Values estimated by a neural network for possibly hypothetical materials:

We ran ML-r2SCAN on the interface between VB and InAs(110) and found that its interface energy per unit area is 2.1 J/m2. We ran ML-r²SCAN+U on CoZnBi2O6 [R3] (remark: without LO-TO splitting) and found that its highest optical phonon frequency at Γ is 602 cm^-1. When LaNaS5 [P21/c] is calculated with ML-r2SCAN, the formation energy is -1.2 eV/atom. We ran ML-r²SCAN+rVV10 on ML Bi2Se3 in contact with graphite and found that its unrelaxed work of adhesion is 0.3 J/m2.